Learned estimates of DFT results for real and hypothetical materials (not simulated directly).

Compound  Space group  System  Theory  γ_surf [J m-2]
Ge10TeSe8S  Pnma  (100) surface  ML-r2SCAN+rVV10  0.26
hexagonal Mn2BeC  P63/mmc, #194  (20-21) slab  ML-DFT (PBEsol)  2.56